Estimates, from a fitted model

For each compound: ML-estimated Debye temperature θ_D [kelvin]; ML-estimated point of fusion [K]
YIr3 | 197 2200
CeY2Si2N (P4/mmm, No. 123) | 369 2000
CsCd2Se2 | 153 1200
AgCo2As2 | 303 1200
YTmAg | 197 1300
NaRuO3 | 486 1300
Ba4Bi2N | 137 1300
SnPt3N | 199 1200
Sr2Tl | 145 1100
Cd2BaO3 | 315 1700
LuSn3 | 181 1100
Li0.88Nb3O0.66N3.34 | 464 2200
Hg7ZrSc2Sn2 | 175 960
Mg6NiV6 | 385 1200
SrZnGe | 294 1300
LiGeAs | 304 930
Sb7Mn3 | 251 990
CrSiO3 | 584 1700
LaPrS2O | 290 1900
Ni3Ir | 395 1800
NaPd5 | 302 1500
CaO2 | 556 1700
Tl12Ag4Se13 | 121 700
La3Pd20I6 | 199 1500
Pb0.14In0.7Se0.3Te0.86 | 156 980
GdCd2 | 196 1300
Rb2PdSe2 | 177 1000
La0.9Nd0.1Ag0.4S2 (Pbcm, No. 57) | 282 1600
Ca2InPt | 216 1400
Cu2SrC6N6O6 | 278 680
ordered Sm2Te3.5S1.5 | 193 1400
SrGe2Ir2 | 282 1900